| compound | symmetry | theory | r2SCAN Eg w/o SOC [eV] |
|---|---|---|---|
| orthorhombic H2O | Pbcm | ML-r²SCAN | 6.0 |
| trigonal Ca6N3I2Br | P-3m1 | ML-r²SCAN | 2.7 |
| triclinic Ba3SrSb2O9 | P-1 | ML-r²SCAN | 4.1 |
| triclinic Te16H10O2S | P-1 | ML-r²SCAN | 0.8 |
| monoclinic RhCoSb6 | C2/m | ML-r²SCAN | 0.1 |
| (NO2)SbF6 | Cmmm | ML-r²SCAN | 4.4 |
| K2NaMg2H7 | I4/mmm | ML-r²SCAN | 4.0 |
| monoclinic S10H24Br2MnAs2 | C2/c | ML-r²SCAN | 2.7 |
| monoclinic IrSbSe4 | C2/m | ML-r²SCAN | 0.6 |
| monoclinic Cu2Si6H3ClO11 | C2/c | ML-r²SCAN | 3.1 |
| monoclinic Na5InBr6 | C2/m | ML-r²SCAN | 3.5 |
| rhombohedral Sc6WO12 | R-3 | ML-r²SCAN | 3.6 |